To the reader: each result here is what a machine-learned model estimates the named functional would give, not a calculation or measurement. Some random noise has been added.

With exchange and correlation described by surrogate DFT-r2SCAN, the segregation energy for an interface between Yb (fcc) and Si(111) containing substitutional C (remark: an idealized interface) is -0.5 eV.
The surrogate DFT-r2SCAN functional places the interfacial dopant segregation energy for the NbH2/Si(110) interface with one Pt atom in an interstitial position (remark: an idealized interface) at -2.1 eV.
The surrogate DFT-r2SCAN value of the dopant segregation energy for Mg on a host lattice site at the buried interface of Zr0.6Tm0.4O1.54N0.17-covered Si(100) (remark: an idealized interface; a learned potential made the glass) is -6.1 eV.
Note that the surrogate DFT-r2SCAN dopant segregation energy (positive if the dopant prefers the semiconductor interior to every interface site) for a single Cr interstitial where Hf5Si3 meets SiGe(110) (remark: an idealized interface) is -2.04 eV.
The table lists the surrogate DFT-r2SCAN interfacial segregation energy for Te substituting for Ge at the plane of contact between PdGe and Ge(111) (remark: an idealized interface) as about -2.58 eV.
For Zn on the Si sublattice at the boundary between SiGe(100) and a film of Na (remark: an idealized interface), we find the surrogate DFT-r2SCAN solute segregation energy (energy with the dopant at its preferred interface site less that with it in the semiconductor) to be about -0.58 eV.
Going by surrogate DFT-r2SCAN, the dopant segregation energy (best interface site relative to the semiconductor interior, negative if the interface is preferred) for one Pd atom in an interstitial position placed at the NiSi-on-Ge(100) interface (remark: an idealized interface) should be -2.0 eV.
Surrogate DFT-r2SCAN | an interstitial vanadium atom at the SiGe(100) face beneath a layer of Hf0.7Al0.3O1.59N0.18 (remark: an idealized interface; a learned potential made the glass) | interfacial segregation energy | -0.33 eV
